ML-r²SCAN predicts that Ca3Al27Ir8Os2 intermetallic in P6/mmm has a plasma frequency of 3.04 eV.